crystal & symmetry & case & theory & remark & result \\
\hline
srilankite ZrTi$_{2}$O$_{6}$ (110) surface & - & - & ML-DFT-r2SCAN & - & IP 7.48 eV \\
ordered Mg$_{0.25}$Zn$_{0.75}$S & #121 & vanadium-for-Mg substitution, optimal growth conditions for forming the defect & ML-r²SCAN with HSE06 band edges & further charges may be stable & ΔH$_{f}$ (E$_{F}$ = E$_{VBM}$ + E$_{g}$/2) 0.86 eV \\
BiGaF$_{5}$ & #15 & - & ML-r²SCAN+U & - & predicted band gap 3.24 eV \\
non-crystalline Si$_{0.68}$Sr$_{0.26}$La$_{0.06}$O$_{1.71}$ & - & - & ML-DFT-r2SCAN & a learned potential made the glass & formation energy -3.09 eV atom⁻¹ \\